Surrogate-model predictions

crystal	method	remark	work of separation [J/m²]
rhombohedral MoS₂(0001)/hexagonal CdSe(0001)B	surrogate r2SCAN+rVV10	-	0.31
AgMg(110) on top of HfO₂(001) (baddeleyite type)	surrogate r2SCAN+rVV10	this method failed a lab check: a work of adhesion's change between two substrates	1.19
Ca₃WO₆(001)/Tb₂O₂Te(101)	surrogate r2SCAN+rVV10	-	1.46
NaAlF₄(010)/SrMg₂N₂(0001)	surrogate r2SCAN+rVV10	-	0.31
TiSi₂(010) (Cmcm)/YGe(111)	surrogate r2SCAN+rVV10	-	2.54
R-3m PdCoO2(0001) on P6/mmm Li3N(11-20)	surrogate r2SCAN+rVV10	this method failed a lab check: work of separation	3.3
Pd(110)/AgScO₂(0001)	surrogate r2SCAN+rVV10	this method failed a lab check: work of separation	2.35
K(110)/Gd₂O₃(110)	surrogate r2SCAN+rVV10	this method failed a lab check: work of separation	1.29